Machine-learning estimates, not calculations

Au (001) on a molybdenum disilicide-type WSi2 (110) substrate was studied in ML-r2SCAN+rVV10 (remark: this method has passed no lab check, and failed one on pairs that react), where its work of separation (WoS) equals 2.68 J/m2.